Learned estimates of DFT results for materials that may not exist (not calculations).

formula & symmetry & functional & remark & result \\
\hline
TlAu2Se4O16 & C2/m, #12 & ML-r²SCAN & - & conduction-band effective mass 3 m0 \\
Ru0.9Mg0.1O2.14Be0.24/tungsten diselenide monolayer heterojunction & - & ML-r²SCAN with hybrid band edges & a learned potential made the glass; this method failed a lab check & conduction band step from WSe2 to Ru0.9Mg0.1O2.14Be0.24 -0.3 eV \\